Approximate values from a learned model for real and hypothetical materials.

Calculations on tetragonal Pr$_{2}$O$_{2}$Te(103) on orthorhombic PtF$_{4}$(100) with ML-r2SCAN+rVV10 with HSE06 band edges (remark: 4f levels left out) yield a barrier height for holes going from Pr$_{2}$O$_{2}$Te to PtF$_{4}$ of 1.82 eV.
Calculations on a Tl$_{2}$Pd$_{3}$TeS(0001) slab in R3m with ML-r2SCAN yield a H adsorption energy (r2SCAN) of 0.10 eV.
With ML-r2SCAN, we obtain for ZnGd$_{2}$BaSe$_{5}$ in I4/mcm (remark: without LO-TO splitting) a highest optical phonon frequency at Γ of 255 1/cm.
Calculations on an InCu$_{4}$Ni(100) slab in F$\bar{4}$3m with ML-r2SCAN yield a work function Φ of 4.39 eV.